Neural-network predictions (not first-principles results):

- triclinic Zn8TeSe2S5 (P-1, #2), point defect F_S, defect formation energy minimized over growth conditions: ML-r2SCAN with HSE06 band edges (remark: further charges may be stable) formation energy (EF = Eg/2) 1.0 eV
- orthorhombic Sr2MgNP (Cmc2_1, #36), point defect V_Mg, defect formation energy minimized over growth conditions: ML-r2SCAN+rVV10 with HSE06 band edges (remark: further charges may be stable) formation energy (EF = Eg/2) 2.2 eV
- RbBS3 (P21/c), Br on S's site, in the growth that favours it most: ML-r2SCAN with HSE06 band edges (remark: further charges may be stable) formation energy (EF = Eg/2) 1.8 eV
- AgCd2GaO4 (I-42m), Ag vacancy, in the growth that favours it most: ML-r2SCAN with HSE06 band edges (remark: further charges may be stable) formation energy (EF = Eg/2) 1.2 eV
- monoclinic Sc6Si3Ge2Se19 (P2_1/c, #14), point defect Sc_i, defect formation energy minimized over growth conditions: ML-r2SCAN+rVV10 with HSE06 band edges (remark: further charges may be stable) formation energy (EF = Eg/2) 2.1 eV
- monoclinic LuNbO4 (C2/c, #15), point defect H_i: an ML model of the study of a defect (r2SCAN, against HSE06's band edges) (remark: further charges may be stable) mid-gap defect formation energy in the most favourable chemical-potential limit 0.8 eV
- tetragonal Tl4BeAl4Si2S13 (I-4c2, #120), point defect P_S: an ML model of the study of a defect (r2SCAN, against HSE06's band edges, with one trapped carrier's self-interaction removed) (remark: further charges may be stable) mid-gap defect formation energy in the most favourable chemical-potential limit 1.0 eV
- monoclinic SiS2 (P2_1/c, #14), point defect Ni_Si, defect formation energy minimized over growth conditions: ML-r2SCAN with HSE06 band edges (remark: further charges may be stable) formation energy (EF = Eg/2) 1.7 eV
- Na3LiO2 (Ibam), Pd on Na's site, in the growth that favours it most: ML-r2SCAN with HSE06 band edges (remark: further charges may be stable) formation energy (EF = Eg/2) 1.5 eV
- monoclinic Lu2ZrO5 (C2/c, #15), point defect O_i, defect formation energy minimized over growth conditions: ML-r2SCAN with HSE06 band edges (remark: further charges may be stable) formation energy (EF = Eg/2) 0.8 eV
- rhombohedral BaMnO3 (R3m, #160), point defect Y_Ba, defect formation energy minimized over growth conditions: ML-r2SCAN with HSE06 band edges (remark: further charges may be stable) formation energy (EF = Eg/2) 0.5 eV
- monoclinic Bi3In5Se12 (C2/m, #12), point defect Bi_In, defect formation energy minimized over growth conditions: ML-r2SCAN with HSE06 band edges (remark: further charges may be stable) formation energy (EF = Eg/2) 0.1 eV
- monoclinic Ag2HgGeTeSe3 (Cm, #8), point defect V_Te, defect formation energy minimized over growth conditions: ML-r2SCAN+rVV10 with HSE06 band edges (remark: further charges may be stable) formation energy (EF = Eg/2) 1.2 eV
- cubic Mg7ZnTe8 (F-43m, #216), point defect Al_Mg: an ML model of the study of a defect (r2SCAN+rVV10, against HSE06's band edges, with one trapped carrier's self-interaction removed) (remark: further charges may be stable) mid-gap defect formation energy in the most favourable chemical-potential limit 0.0 eV
- orthorhombic SiO2 (Ibam, #72), point defect B_Si: an ML model of the study of a defect (r2SCAN, against HSE06's band edges, with one trapped carrier's self-interaction removed) (remark: further charges may be stable) mid-gap defect formation energy in the most favourable chemical-potential limit 0.8 eV
- orthorhombic Ca2Al2O5 (Ima2, #46), point defect Ca_Al, defect formation energy minimized over growth conditions: ML-r2SCAN with HSE06 band edges (remark: further charges may be stable) formation energy (EF = Eg/2) 0.9 eV